- Ba2 Be1 O5 Sr2 in Immm, #71: ML-DFT (r2SCAN) CBM effective mass 0.70 m_e
- LiMg2Ti2Ag3Te8 in P21/c: ML-DFT (r2SCAN) CBM effective mass 2.45 m_e
- Be4 Mg1 O8 in P-1, #2: ML-r2SCAN+U CBM effective mass 1.84 m_e
- C14H14N2O4S in P21, #4: ML-r2SCAN+rVV10 CBM effective mass 8.3 m_e
- Mn1 S3 Y1 in Pmn21, #31: ML-DFT (r2SCAN) CBM effective mass 0.97 m_e
- Br1 H3 Hg2 in P-3m1, #164: ML-DFT (r2SCAN) CBM effective mass 0.30 m_e
- Hg1 I2 Se2 Zn2 in P-4m2, #115, carriers: both: ML-HSE06 with spin-orbit coupling where it matters CBM effective mass 0.187 m_e
- Ba3 In1 Sb4 Sc1 in Cc, #9: ML-DFT (r2SCAN) CBM effective mass 0.95 m_e
- lanthanum fluorosulfide in P63/mmc, #194: ML-DFT (r2SCAN) CBM effective mass 0.64 m_e
- KBeP in P63/mmc: ML-r2SCAN+rVV10, without spin-orbit coupling, over all directions CBM effective mass 0.70 m_e
- Cs2Sb3Cl12O2F in P2/c: ML-r2SCAN+rVV10 CBM effective mass 0.88 m_e
- Cl6 F2 Pt1 in P21, #4: ML-r2SCAN+rVV10 CBM effective mass 3.1 m_e